Estimated by a model fitted to DFT

Crystal	Space group	Case	Functional	Result
wurtzite ZnO	P6<sub>3</sub>mc, #186	V<sub>Zn</sub>-mediated Nb<sub>Zn</sub> diffusion, q=+1	ML-predicted hybrid DFT (HSE06)	migration barrier 1.84 eV
α-GaN	-	Si<sub>Ga</sub>–Cr<sub>i</sub> pair	ML-hybrid DFT (HSE06)	binding energy E<sub>b</sub> (positive if bound) for Si<sub>Ga</sub><sup>+1</sup> + Cr<sub>i</sub><sup>+2</sup> ⇌ (Si<sub>Ga</sub>-Cr<sub>i</sub>)<sup>+3</sup> -0.96 eV